ML-r2SCAN+rVV10 gives amorphous (SrO)$_{0.876}$(Y$_2$O$_3$)$_{0.124}$ (remark: a learned potential made the glass) a Young's modulus of 59 GPa.

an ML model of the study of a defect (r2SCAN, against HSE06's band edges) predicts that an Al$_{\mathrm{i}}$ center in Cu$_2$ZnSiTe$_4$ (I$\bar{4}$2m, no. 121) (remark: further charges may be stable) has a mid-gap defect formation energy in the most favourable chemical-potential limit of 3.13 eV.

ML-HSE06 hybrid DFT predicts that a V$_{\mathrm{Gd}}$ center in Gd$_{16}$Bi$_2$O$_{27}$ (C2/m, no. 12) (remark: further charges may be stable) has an E(+/0) - E$_{VBM}$ of 0.51 eV.

ML-r2SCAN meta-GGA gives a RuTa/HfO$_2$ stack (remark: a learned potential made the glass) an unrelaxed W$_{sep}$ of 3.06 J m⁻².